# ML estimates

At the ML-r2SCAN + spin-orbit coupling level, BrCsOSr (Pnma) shows a valence-band spin-splitting strength α_v of 0.0000 eV Å. At the ML-r2SCAN + spin-orbit coupling level, Bi₆HfO₂₄Ta₂U₂ (Pc) shows a valence-band spin-splitting strength α_v of 0.1283 eV Å. At the ML-r2SCAN + spin-orbit coupling level, BiF₆LiZn (P-31c) shows a valence-band spin-splitting strength α_v of 0.0000 eV Å. According to ML-r2SCAN + spin-orbit coupling, O₅PTeTl (P-1) has a valence-band spin-splitting strength α_v of 0.0000 eV Å. According to ML-r2SCAN + spin-orbit coupling, YBr₃ (yttrium(III) bromide) (R-3) has a valence-band spin-splitting strength α_v of 0.0000 eV Å. At the ML-r2SCAN + spin-orbit coupling level, In₅RbS₈ (C2/m) shows a valence-band spin-splitting strength α_v of 0.0000 eV Å. According to ML-r2SCAN + spin-orbit coupling, C₂₁H₁₃N₃O₂ (P-1) has a valence-band spin-splitting strength α_v of 0.0000 eV Å. At the ML-r2SCAN + spin-orbit coupling level, At₂AuBi₅FeTe₈ (P3) shows a valence-band spin-splitting strength α_v of 0.6375 eV Å.